Estimates, from a fitted model

For each compound: ML-estimated melting temperature T_m [kelvin]; ML-estimated energy of formation [eV/atom]; ML-estimated Debye temperature θ_D [kelvins]
hexagonal CsCdI3 [P6_3/mmc, #194] | 716 -1.2 103
Zn2V2S7 | 1150 -0.8 280
K3CeBr6 | 910 -2.1 151
monoclinic Sr2ZnSbN [P2_1/m, #11] | 1414 -0.8 259
Eu26In9Ru8 | 1011 -0.40 159
K2NaTmCl6 | 973 -2.4 218
Cs0.8Rb1.2 | 324 -0.05 48.1
AsOs2 | 2043 0.05 330
KNdO2 | 2120 -2.9 370
CdMoWO6 | 1479 -2.0 372
Ta0.92As0.2Li0.8 | 1627 -0.21 286
K3Sb2Cl9 [P-3m1] | 735 -1.5 180
Sr2CaB2O6 | 1704 -3.2 443
YGa3 [P63/mmc] | 1261 -0.59 283
GaRu2Br9 | 543 -0.66 133
Tl4PtS4 | 776 -0.35 141
Ga0.952Sn0.048 | 436 -0.04 261
MgNi | 1271 -0.15 396
CePt2 | 2130 -1.1 223
Rb3PrI6 | 882 -1.7 104
Tl3PS3 | 641 -0.39 121
I3OV | 632 -0.9 133
Ga6N5 | 2221 -0.70 608
K0.54Rb0.46Cl | 948 -2.3 196